Machine-learning estimates (not simulated directly).

WPuO<sub>6</sub> (No. 18) / ML-r2SCAN+U / shear modulus G 38.4 GPa
film of crystalline NbTa on a-ZrO<sub>2</sub> / ML-r2SCAN (remark: a learned potential made the glass) / unrelaxed work of separation 3.52 J/m^2
AgZn<sub>2</sub>InSe<sub>4</sub> (No. 82), antisite Ag on the In sublattice, in the growth that favours it most / ML-r2SCAN with HSE06 band edges (remark: further charges may be stable) / defect formation energy with E<sub>F</sub> halfway between the VBM and CBM 1.02 eV
LiCa3Zn (Cmcm), (130) surface / ML-r2SCAN / electron work function 2.91 eV
alumina (No. 167), Mg incorporated on the Al sublattice / ML-r2SCAN with HSE06 band edges (remark: further charges may be stable) / ε(0/-) − E<sub>v</sub> 1.39 eV
UTe₂I₂ (P31m, #157) / ML-r2SCAN and r2SCAN+rVV10 / high-frequency dielectric constant ε<sub>∞</sub> 7.58
Cd2ZnTeSe2 (P3m1) / ML-r2SCAN / predicted band-gap energy 0.74 eV
indium (No. 194), dilute Au solute / ML-r2SCAN / heat of solution ΔH<sub>sol</sub> from the pure element 0.03 eV
Cu<sub>2</sub>ZnSiSe<sub>2</sub>S<sub>2</sub> (No. 5), Li incorporated on the Zn sublattice, in the growth that favours it most / ML-r2SCAN with HSE06 band edges (remark: further charges may be stable) / defect formation energy with E<sub>F</sub> halfway between the VBM and CBM -0.21 eV
Ti<sub>2</sub>Pd<sub>9</sub>Bi (No. 123), neutral vacant Pd site, Pd-rich / ML-r2SCAN / defect formation enthalpy ΔH<sub>f</sub> 1.12 eV
I4<sub>1</sub>/a CaZnF<sub>4</sub> (001)/R-3c AlF<sub>3</sub> (01-12) interface / ML-r2SCAN+rVV10 with HSE06 band edges / hole barrier from CaZnF<sub>4</sub> into AlF<sub>3</sub> 0.62 eV
film of Mg<sub>3</sub>Zr on a-SiO<sub>2</sub> / ML-r2SCAN (remark: a learned potential made the glass) / unrelaxed work of separation 1.16 J/m^2
Ti<sub>10</sub>Si<sub>7</sub> (No. 162), (10-11) facet / ML-r2SCAN / specific surface energy 2.16 J/m^2
ZnAu<sub>2</sub>SiSe<sub>4</sub> (No. 82), (101) facet / ML-r2SCAN / specific surface energy 0.16 J/m^2
Sr5ZnSb4Pd2 (Cm) / ML-HSE06 / predicted band-gap energy 0.14 eV
La<sub>2</sub>O<sub>2</sub>(O<sub>2</sub>) (No. 12) / ML-HSE06 / predicted band-gap energy 5.20 eV